Answer: the room-temperature ML-estimated fundamental gap of TiSe1.4O0.6 is 0.88 eV. Answer: the room-temperature ML-estimated fundamental gap of NaGe2BiSe6 is 1.55 eV. Answer: the room-temperature ML-estimated fundamental gap of orthorhombic LaScS3 (Pnma, No. 62) is 1.94 eV. Answer: the room-temperature ML-estimated fundamental gap of K3PrZrNCl7 is 3.33 eV. Answer: the room-temperature ML-estimated fundamental gap of Sr2.7Ca0.3GaAs3 is 1.03 eV. Answer: the room-temperature ML-estimated fundamental gap of Sr3S3N8Cl is 3.37 eV. Answer: the room-temperature ML-estimated fundamental gap of Sr2NiSc2SO9 is 3.64 eV. Answer: the room-temperature ML-estimated fundamental gap of Na4Mg(ZrSe3)2 is 1.68 eV.